Approximate values from a learned model for materials that may not exist (not simulated directly):

We ran ML-DFT (r2SCAN) on Ba7In6Sn3Pt4 in P63/mmc and found that its E_coh (SOC) is 3.6 eV per atom. When triclinic Gd₄Sc₃BiTe₃WO₂₄ in P1, No. 1 is calculated with ML-DFT (r2SCAN), the E_coh (SOC) is 5.7 eV per atom. We ran ML-DFT (r2SCAN) on orthorhombic Bi₅Nb₆Mo in Cmmm, No. 65 and found that its E_coh (SOC) is 4.3 eV per atom. When trigonal LiSb₄Te₇ in P3̄m1, No. 164 is calculated with ML-r²SCAN+rVV10, the E_coh (SOC) is 2.6 eV per atom. We ran ML-DFT (r2SCAN) on orthorhombic NbPdNi in Cmcm, No. 63 and found that its E_coh (SOC) is 5.3 eV per atom. When orthorhombic Ir₇Co₂Sn₂ in Imm2, No. 44 is calculated with ML-DFT (r2SCAN), the E_coh (SOC) is 5.4 eV per atom. We ran ML-DFT (r2SCAN) on trigonal MgCu₃Ag₂Pt₂ in P3̄, No. 147 and found that its E_coh (SOC) is 3.9 eV per atom. We ran ML-DFT (r2SCAN) on monoclinic Co₃Pd₄Pt₂Rh₆ in C2/c, No. 15 and found that its E_coh (SOC) is 4.8 eV per atom. When triclinic Na₃Hf₂Br₂ in P1̄, No. 2 is calculated with ML-r²SCAN+rVV10, the E_coh (SOC) is 3.4 eV per atom. When tetragonal Ba₄SrIn in P4/mmm, No. 123 is calculated with ML-DFT (r2SCAN), the E_coh (SOC) is 2.3 eV per atom. When tetragonal Li₂TaNbO₆ in P4/mmm, No. 123 is calculated with ML-DFT (r2SCAN), the E_coh (SOC) is 6.2 eV per atom. When monoclinic Ba₈Os₂I₂₀O₃ in C2/m, No. 12 is calculated with ML-r²SCAN+rVV10, the E_coh (SOC) is 3.6 eV per atom. When Ba6BiAs3 in P21/m is calculated with ML-r²SCAN+rVV10, the E_coh (SOC) is 3.7 eV per atom. When rhombohedral Al₂GaSn₈Ge₄Au₉ in R3m, No. 160 is calculated with ML-DFT (r2SCAN), the E_coh (SOC) is 3.5 eV per atom. When orthorhombic TaAu₅ in Cmmm, No. 65 is calculated with ML-DFT (r2SCAN), the E_coh (SOC) is 4.3 eV per atom. When trigonal RbHfZr₂TaN₅ in P3m1, No. 156 is calculated with ML-DFT (r2SCAN), the E_coh (SOC) is 6.5 eV per atom.